ML-HSE06 gives an O-for-Cl substitution in monoclinic NbSeCl3 (P2/c) (remark: further charges may be stable) a donor ionization energy (+/0) of 1.56 eV.

ML-HSE06 predicts that a Se-for-As substitution in monoclinic lanthanum diarsenide (P21/c) (remark: further charges may be stable) has a donor ionization energy (+/0) of 0.09 eV.

ML-r2SCAN with HSE06 band edges gives a N-for-O substitution in triclinic TlCo7O12 (P-1) (remark: further charges may be stable) a donor ionization energy (+/0) of 1.63 eV.

ML-HSE06 predicts that Y on Sr's site in Sr5Ge2N6 (C2/c) (remark: further charges may be stable) has a donor ionization energy (+/0) of 0.00 eV.

ML-r2SCAN+rVV10 with HSE06 band edges predicts that a S-for-As substitution in monoclinic Ge2SiAs3 (C2/m) (remark: further charges may be stable) has a donor ionization energy (+/0) of 0.05 eV.

ML-HSE06 gives a F-for-O substitution in tetragonal yttrium orthovanadate (I41/amd) (remark: further charges may be stable) a donor ionization energy (+/0) of 1.32 eV.

ML-HSE06 predicts that a Se-for-Te substitution in rhombohedral VHTe2 (R3m) (remark: further charges may be stable) has a donor ionization energy (+/0) of 1.18 eV.

ML-r2SCAN with HSE06 band edges gives a Ca-for-K substitution in monoclinic KHfS2F (P21/m) (remark: further charges may be stable) a donor ionization energy (+/0) of 0.05 eV.

ML-HSE06 predicts that a Zn-for-Sm substitution in rhombohedral samarium oxyfluoride (R-3m) (remark: further charges may be stable; 4f levels left out) has a donor ionization energy (+/0) of 5.10 eV.

ML-r2SCAN with HSE06 band edges gives a F-for-S substitution in orthorhombic cobalt sulfarsenide (Pmn21) (remark: further charges may be stable) a donor ionization energy (+/0) of 0.40 eV.

ML-r2SCAN with HSE06 band edges predicts that a Ni-for-In substitution in orthorhombic AgBi2InS5 (Cmc21) (remark: further charges may be stable) has a donor ionization energy (+/0) of 1.81 eV.

ML-HSE06 gives a F-for-O substitution in tetragonal Ag2MgGeO4 (I-4) (remark: further charges may be stable) a donor ionization energy (+/0) of 0.08 eV.

ML-r2SCAN with HSE06 band edges gives a Se-on-S antisite defect in tetragonal Mg2Zn3SeS4 (I-4m2) (remark: further charges may be stable) a donor ionization energy (+/0) of 3.41 eV.

ML-r2SCAN with HSE06 band edges predicts that a Cl-for-S substitution in monoclinic RhGeS (P21/c) (remark: further charges may be stable) has a donor ionization energy (+/0) of 0.06 eV.

ML-r2SCAN+rVV10 with HSE06 band edges gives a Gd-for-Mn substitution in monoclinic Mn2SbP3S12 (P21/c) (remark: further charges may be stable; 4f levels left out) a donor ionization energy (+/0) of 0.76 eV.

ML-HSE06 gives the O self-interstitial in rhombohedral In6TeO12 (R-3) (remark: further charges may be stable) a donor ionization energy (+/0) of 1.68 eV.